Machine-learning estimates, not calculations

ML-DFT-HSE06 predicts that Sb_Ge–B_Ge in alpha-Ge has an E_bind (> 0 is attractive) for Fermi level at the conduction band minimum of 0.34 eV.
ML-estimated DFT-HSE06 predicts that Li_i–Cl_O in monoclinic Ga2O3 has an E_bind (> 0 is attractive) for Fermi level in the middle of the gap of -0.35 eV.
ML-estimated DFT-HSE06 predicts that H_i–Mg_Hf in HfZrO4 [No. 7] (ordered alloy) has an E_bind (> 0 is attractive) for (Mg_Hf-H_i) (q = +2) from Mg_Hf (q = +1) + H_i (q = +1) of 0.37 eV.
estimated DFT-HSE06 gives Sc_Si–Hf_Si in 4H-SiC an E_bind (> 0 is attractive) for Fermi level at the valence band maximum of 0 eV.
ML-predicted DFT-HSE06 gives Sr_Zr–C_Zr in baddeleyite (ZrO2) an E_bind (> 0 is attractive) for neutral defects of 1.91 eV.
ML-estimated DFT-HSE06 predicts that F_i–As_O in rock-salt MgO has an E_bind (> 0 is attractive) for neutral defects of 2.7 eV.
ML-predicted DFT-HSE06 gives H_i–Cl_O in wurtzite BeO an E_bind (> 0 is attractive) for (Cl_O-H_i) (q = 0) from Cl_O (q = +1) + H_i (q = -1) of 1.49 eV.
surrogate DFT-HSE06 predicts that Sr_Hf–Lu_Hf in ferroelectric orthorhombic HfO2 has an E_bind (> 0 is attractive) for (Lu_Hf-Sr_Hf) (q = +1) from Lu_Hf (q = 0) + Sr_Hf (q = +1) of 0.41 eV.
estimated DFT-HSE06 predicts that Ge_Sn–Ga_Sn in rutile SnO2 has an E_bind (> 0 is attractive) for (Ga_Sn-Ge_Sn) (q = +1) from Ga_Sn (q = +1) + Ge_Sn (q = 0) of 0.25 eV.
estimated DFT-HSE06 predicts that Cl_S–Be_W in tungstenite (WS2) [No. 194] has an E_bind (> 0 is attractive) for (Be_W-Cl_S) (q = -2) from Be_W (q = -3) + Cl_S (q = +1) of 2.25 eV.
estimated DFT-HSE06 gives Ni_i–V_Al in wurtzite AlN [No. 186] an E_bind (> 0 is attractive) for (V_Al-Ni_i) (q = -2) from V_Al (q = -2) + Ni_i (q = 0) of 3.31 eV.
surrogate DFT-HSE06 gives Cu on Ti's site next to Mn on Ti's site in anatase TiO2 [I41/amd] an E_bind (> 0 is attractive) for neutral defects of 0.71 eV.
ML-DFT-HSE06 gives B on C's site next to La on C's site in C [Fd-3m] an E_bind (> 0 is attractive) for neutral defects of 3.78 eV.
ML-predicted DFT-HSE06 predicts that Y_Hf–Ag_Si in HfSiO4 [No. 141] has an E_bind (> 0 is attractive) for (Ag_Si-Y_Hf) (q = -2) from Ag_Si (q = -1) + Y_Hf (q = -1) of -0.04 eV.
estimated DFT-HSE06 gives In_Si–C_N in sinoite (Si2N2O) an E_bind (> 0 is attractive) for (C_N-In_Si) (q = -2) from C_N (q = -1) + In_Si (q = -1) of -1.14 eV.
estimated DFT-HSE06 predicts that Ge_Sc–Cl_O in cubic Sc2O3 [No. 206] has an E_bind (> 0 is attractive) for (Cl_O-Ge_Sc) (q = +4) from Cl_O (q = +3) + Ge_Sc (q = +1) of 0.02 eV.
ML-estimated DFT-HSE06 predicts that Na on Ga's site next to interstitial Cu in wurtzite GaN [P63mc] has an E_bind (> 0 is attractive) for neutral defects of 4.89 eV.
ML-estimated DFT-HSE06 predicts that Ca_Ga–C_As in zinc-blende GaAs [No. 216] has an E_bind (> 0 is attractive) for (C_As-Ca_Ga) (q = -2) from C_As (q = -1) + Ca_Ga (q = -1) of -0.04 eV.
ML-estimated DFT-HSE06 predicts that Pd_Si–Bi_Si in diamond cubic Si [No. 227] has an E_bind (> 0 is attractive) for (Bi_Si-Pd_Si) (q = +1) from Bi_Si (q = +1) + Pd_Si (q = 0) of 0.22 eV.
surrogate DFT-HSE06 predicts that Ge on Si's site next to interstitial Cu in alpha-quartz SiO2 [P3221] has an E_bind (> 0 is attractive) for (Ge_Si-Cu_i) (q = -1) from Ge_Si (q = 0) + Cu_i (q = -1) of 1.75 eV.
ML-estimated DFT-HSE06 predicts that In_Zn–As_Zn in wurtzite ZnO has an E_bind (> 0 is attractive) for (As_Zn-In_Zn) (q = +3) from As_Zn (q = +2) + In_Zn (q = +1) of -0.88 eV.
ML-predicted DFT-HSE06 gives Mg on In's site next to interstitial F in zinc-blende InP [F-43m] an E_bind (> 0 is attractive) for (Mg_In-F_i) (q = 0) from Mg_In (q = -1) + F_i (q = +1) of 0.81 eV.
ML-estimated DFT-HSE06 gives C on Zn's site next to N on Te's site in ZnTe [F-43m] an E_bind (> 0 is attractive) for Fermi level at the conduction band minimum of -0.28 eV.
estimated DFT-HSE06 predicts that Sb_Si–In_Si in zinc-blende SiGe (ordered alloy) has an E_bind (> 0 is attractive) for Fermi level at the conduction band minimum of 0.2 eV.